Predictions of a model fitted to DFT for known or invented materials (not simulated directly)

[ML-r²SCAN] (110) AlIn3Mg2Ti12 surface (C2/m): mean of the two principal surface stresses (tension positive) = 1.44 N/m
[ML-r²SCAN] InNReSc2 (P4/mmm): ρλ figure of merit along the worst transport axis = 15.5 ×10⁻¹⁶ Ω m²